Estimates, from a fitted model

Columns: ML-estimated lattice parameter [Angstrom]; ML-estimated Debye temperature [kelvins]; ML-estimated enthalpy of formation [eV/atom]; ML-estimated thermal conductivity [W/(m K)]
Li3Ca0.38Sr0.62MnN3 (space group R-3, no. 148) is 5.973 530 -0.75 3.39
Rb3HoAl6O12 (space group R32) is 8.74 440 -3.2 2.10
Ba3NaTaO6 (space group R-3c, no. 167) is 10.06 310 -3.0 1.14
As7Cs2S12 (space group P-6, no. 174) is 9.86 180 -0.43 1.03
SrSi3SnS9 (space group P-6c2, no. 188) is 8.62 280 -1.0 0.88
MgVCl2 (space group Fm-3m, no. 225) is 4.519 330 -1.6 3.28
MgSi2Os2 (space group I4/mmm, no. 139) is 4.441 350 -0.38 12.9
Sc0.14Hf0.86Al3 (space group Pm-3m, no. 221) is 4.219 460 -0.40 33.8